Approximate values from a learned model for known or invented materials (not calculations).

ML-r2SCAN with spin–orbit coupling gives Ba7PdB6O18 in Pm, No. 6 a valence spin splitting coefficient α of 0.0730 eV Å. ML-r2SCAN with spin–orbit coupling gives InTlNa2F8 in Pmmm, No. 47 a valence spin splitting coefficient α of 0.0000 eV Å. ML-r2SCAN with spin–orbit coupling predicts that CdTl3K14CsCl20 in P-1, No. 2 has a valence spin splitting coefficient α of 0.0000 eV Å. ML-r2SCAN with spin–orbit coupling predicts that Na2CsF3 in I4/mmm, No. 139 has a valence spin splitting coefficient α of 0.0000 eV Å.